Predictions of a model fitted to DFT (not simulated directly).

When amorphous (SiO2)0.674(MgO)0.29(Al2O3)0.036 is calculated with ML-HSE06 (remark: a learned potential made the glass), the estimated gap with tail states is 5.5 eV.

We ran ML-HSE06 on amorphous Ge11Si10As25Se54 (remark: a learned potential made the glass) and found that its estimated gap without tail states is 2.3 eV.